Values estimated by a neural network for real and hypothetical materials.

Formula & Space group & Functional & Remark & Result \\
\hline
Ag2AlBS4 & I-4 & ML-HSE06 & - & estimated VBM–CBM gap 3.3 eV \\
magnesium silicon scandium oxide glass (Mg0.46Si0.31Sc0.23O1.425) & - & ML-HSE06 & a learned potential made the glass & estimated band gap including tail states 5.4 eV \\